Values estimated by a neural network (not simulated directly).

With ML-r2SCAN, we obtain for Sr2In2Ir2Pd5 [C2/c] an imaginary dielectric function ε2 (interband only) at 3 eV of 11.

With ML-r2SCAN, we obtain for ScZrP2 [No. 141] an imaginary dielectric function ε2 (interband only) at 3 eV of 11.